Machine-learning estimates, not calculations

Compound & Symmetry & System & Method & Result \\
\hline
beta-Ga2O3 & C2/m & Hf on Ga's site next to Nb on Ga's site & surrogate HSE06 & binding energy for all-neutral constituents 0.14 eV \\
wurtzite GaN & P63mc & Cd_Ga-Zn_Ga complex & surrogate HSE06 & neutral complex dissociation energy 0.36 eV \\
bixbyite Sc2O3 & - & P substituting for Sc and an interstitial Cr atom side by side & ML-HSE06 & charge-conserving binding energy for P_Sc(+2) + Cr_i(0) → P_Sc–Cr_i(+2) 1.59 eV \\
m-HfO2 & - & Be_Hf-Sr_Hf pair & ML-predicted HSE06 & complex binding energy, Be_Hf(-2) + Sr_Hf(-2) → Be_Hf–Sr_Hf(-4) -0.15 eV \\
zinc-blende SiGe & - & single Cr interstitial in the first coordination shell of the Ge-on-Si substitution, an ordered alloy & ML-HSE06 & binding energy for all-neutral constituents 0.25 eV \\
InGaZnO4 & P2/m & interstitial O beside Hf replacing a Ga atom, an ordered alloy & ML-HSE06 & binding energy when E_F lies at the conduction band's bottom 1.51 eV \\
wurtzite ZnO & - & N_i interstitial beside Sb replacing a Zn atom & ML-HSE06 & pair binding energy at total charge +3 0.16 eV \\
4H-SiC & - & 1NN complex of the K_i defect with one Cl atom in an interstitial position & ML-HSE06 & binding energy for E_F pinned at mid-gap -0.03 eV \\
wurtzite BeO & - & In_Be-Sb_Be pair & surrogate HSE06 & neutral binding energy 2.46 eV \\
quartz (SiO2) & P3221 & substitutional aluminum on the silicon sublattice next to a chromium atom at an interstitial site & estimated HSE06 & binding energy associated with Al_Si(-1) + Cr_i(+2) → Al_Si–Cr_i(+1) 2.9 eV \\
diamond (C) & - & Bi_C-Mg_C complex & surrogate HSE06 & binding energy (positive if they attract) (Fermi level at mid-gap) 4.99 eV \\
argutite (GeO2) & - & C on O's site next to interstitial C & ML-estimated HSE06 & fixed-charge binding energy for C_O(+4) + C_i(+4) → C_O–C_i(+8) -2.56 eV \\
α-Al2O3 & - & P_O-H_i complex & surrogate HSE06 & energy gain upon P_O(-1) + H_i(-1) → P_O–H_i(-2) -0.1 eV \\
A-La2O3 & - & C substituting for La and the C-on-O substitution on neighbouring sites & ML-estimated HSE06 & binding energy of the -3 complex 2.73 eV \\
diamond cubic Si & - & vanadium at an interstitial site neighboring vanadium at an interstitial site & ML-estimated HSE06 hybrid DFT & E$_{b}$ (energy released on pairing) for (vanadium$_\text{i}$-vanadium$_\text{i}$)[2+] from vanadium$_\text{i}$[+] + vanadium$_\text{i}$[+] 0.7 eV \\
tetragonal SrTiO3 & I4/mcm & H interstitial and substitutional Al on the Sr site on neighbouring sites & estimated HSE06 & neutral-state association energy 0.33 eV \\